Surrogate-model predictions for materials that may not exist (not calculations).

Calculations on AlY₃Te₄S₂ (space group Cmc2₁) (temperature: 300) with ML-r2SCAN+rVV10 yield a κL (avg., isotopically pure, 300 K, r2SCAN-BTE) of 2.2 W/m-K. With ML-r2SCAN+rVV10, we obtain for C14H12N2O2 (space group P21/c) a κL (avg., isotopically pure, 300 K, r2SCAN-BTE) of 2.0 W/m-K.